Surrogate-model predictions

estimated HSE06 gives a complex of Al on the C site and a Cl_i interstitial in 4H-SiC (P63mc) (remark: shallow levels aren't counted) a 0/-2 thermodynamic level below the CBM of 0.2 eV.

surrogate HSE06 predicts that the complex formed by an interstitial iron atom and an interstitial vanadium atom in GaN (gallium nitride) has a binding energy of the complex (Fe_i^0 + vanadium_i^0 → (Fe_i–vanadium_i)^0, isolated defects minus complex) of 0.9 eV.

ML-predicted HSE06 gives a nearest-neighbor pair of phosphorus at an oxygen site and potassium at an indium site in bixbyite In2O3 a binding energy of the neutral pair of 4.32 eV.

ML-predicted HSE06 predicts that C on O's site next to interstitial N in anatase TiO2 (remark: shallow levels aren't counted) has a position of the +1/0 level above the VBM of 3.42 eV.

ML-predicted HSE06 predicts that Si on O's site next to Sr on Zr's site in monoclinic ZrO2 (remark: shallow levels aren't counted) has a transition level for +2/0 relative to the VBM of 3.22 eV.

ML-HSE06 gives I on N's site next to interstitial N in h-BN a fixed-charge binding energy (q = +1) of 3.76 eV.

ML-estimated HSE06 gives the first-neighbour pair formed by W substituting for Hf and the Si-on-Hf substitution in polar orthorhombic HfO2 a binding energy with pair and constituents neutral of 0.14 eV.

ML-r2SCAN gives the Al interstitial with charge 0 in Si (Fd-3m) (diamond-cubic) a migration enthalpy of 1.37 eV.

surrogate HSE06 predicts that Ge on Al's site next to Ni on Al's site in alpha-Al2O3 (R-3c) has a charge-neutral pair binding energy of 4.44 eV.

surrogate r2SCAN predicts that vacancy-mediated I diffusion in ZnO (P63mc) (wurtzite, on O's site, paired with a vacancy of O, charge +1) has a migration barrier of 2.78 eV.

surrogate r2SCAN predicts that Cr migration by the interstitial mechanism in C (Fd-3m) (diamond-cubic, charge +1) has a hopping barrier for long-range diffusion of 2.01 eV.

ML-predicted HSE06 predicts that interstitial H adjacent to one Cd atom in place of a host Al atom in zinc-blende AlAs (F-43m) has a reaction energy gain for Cd_Al(-1) + H_i(+1) → Cd_Al–H_i(0) of 0.75 eV.